{"compound": "melt-quenched amorphous Sb0.11Se0.89", "method": "an ML model of a learned potential", "ρ [g/cm³]": 4.42}
{"compound": "melt-quenched amorphous silicon yttrium oxynitride (Y/(Si+Y) = 0.28, N/(N+O) = 0.4)", "method": "an ML model of a learned potential", "ρ [g/cm³]": 3.48}
{"compound": "melt-quenched amorphous silicon yttrium oxynitride (Y/(Si+Y) = 0.44, N/(N+O) = 0.33)", "method": "an ML model of a learned potential", "ρ [g/cm³]": 3.95}
{"compound": "amorphous Sc43S41Ta16 oxide", "method": "an ML model of a learned potential", "ρ [g/cm³]": 3.95}